Machine-learning estimates, not calculations

Compound	Space group	Case	Functional	Remark	Result
zinc-blende SiGe	F-43m	Sn on Ge's site next to interstitial Ni, an ordered alloy	surrogate hybrid DFT (HSE06)	-	binding energy (positive if they attract) (Sn_Ge(0) + Ni_i(0) → Sn_Ge–Ni_i(0)) 0.07 eV
m-HfO2	-	nearest-neighbor P_Hf–Be_i pair	ML-hybrid DFT (HSE06)	shallow levels aren't counted	transition level above valence band (+3/+1) 3.29 eV
4H-SiC	-	nearest-neighbor F_C–O_Si pair	estimated hybrid DFT (HSE06)	shallow levels aren't counted	transition level above valence band (+3/+2) 1.15 eV
alpha-quartz SiO2	-	nearest-neighbor V_O–Cr_i pair	ML-estimated hybrid DFT (HSE06)	-	binding energy (positive if they attract) (Fermi level at the conduction band's bottom) 1.34 eV
monoclinic ZrO2	-	nearest-neighbor F_O–Zr_O pair	ML-predicted hybrid DFT (HSE06)	shallow levels aren't counted	transition level above valence band (-1/-2) 5.15 eV
θ-Al2O3	C2/m, monoclinic	nearest-neighbor C_O–Y_Al pair	ML-hybrid DFT (HSE06)	-	binding energy (positive if they attract) (between neutral defects) -0.05 eV
AlN	-	nearest-neighbor V_N–Ni_i pair	estimated hybrid DFT (HSE06)	-	binding energy (positive if they attract) (v_N(+1) + Ni_i(0) → v_N–Ni_i(+1)) 1.19 eV
MgO	-	nearest-neighbor Cl_O–Ga_Mg pair	ML-estimated hybrid DFT (HSE06)	-	binding energy (positive if they attract) (Cl_O(+1) + Ga_Mg(+1) → Cl_O–Ga_Mg(+2)) -0.33 eV
β-Si3N4	-	carbon hopping between interstitial positions, +2 charge state	ML-hybrid DFT (HSE06)	-	migration barrier 1.06 eV
GaAs	-	nearest-neighbor Na_Ga–Sc_Ga pair	ML-hybrid DFT (HSE06)	-	binding energy (positive if they attract) (between neutral defects) 0.09 eV
Si	-	nearest-neighbor Ag_Si–B_Si pair	estimated hybrid DFT (HSE06)	-	binding energy (positive if they attract) (Fermi level at the valence band's top) 0.73 eV
beta-Ga2O3	-	nearest-neighbor Ni_i–Ni_i pair	ML-hybrid DFT (HSE06)	-	binding energy (positive if they attract) (Ni_i(+1) + Ni_i(+1) → Ni_i–Ni_i(+2)) -0.23 eV
α-SnO	P4/nmm	Si on Sn's site next to interstitial F	ML-predicted hybrid DFT (HSE06)	-	binding energy (positive if they attract) (Si_Sn(0) + F_i(0) → Si_Sn–F_i(0)) 0.37 eV
GaN	-	nearest-neighbor Ge_Ga–O_i pair	estimated hybrid DFT (HSE06)	-	binding energy (positive if they attract) (Fermi level at the valence band's top) -0.32 eV
InGaZnO4	P2/m, monoclinic	nearest-neighbor Hf_Zn–Ta_Zn pair, chemically ordered alloy	ML-hybrid DFT (HSE06)	-	binding energy (positive if they attract) (Hf_Zn(+2) + Ta_Zn(+3) → Hf_Zn–Ta_Zn(+5)) -1.4 eV
rutile SnO2	-	nearest-neighbor Na_Sn–Te_O pair	estimated hybrid DFT (HSE06)	-	binding energy (positive if they attract) (Na_Sn(0) + Te_O(+2) → Na_Sn–Te_O(+2)) 5.31 eV